Task: estimate the ML-HSE06 + spin-orbit coupling result for Ga0.6875In0.3125Sb/Al0.75In0.25As (substrate: GaSb(001)) (remark: this method failed a lab check).
Answer: valence band offset E_v(In0.3125Ga0.6875Sb) − E_v(In0.25Al0.75As) 0.85 eV

Q: What does ML-HSE06 + spin-orbit coupling give for InAs/In0.4375Ga0.5625As0.75Sb0.25 (substrate: In0.25Al0.75As(001)) (remark: this method failed a lab check)?
A: The valence band offset E_v(InAs) − E_v(In0.4375Ga0.5625As0.75Sb0.25) is -0.18 eV.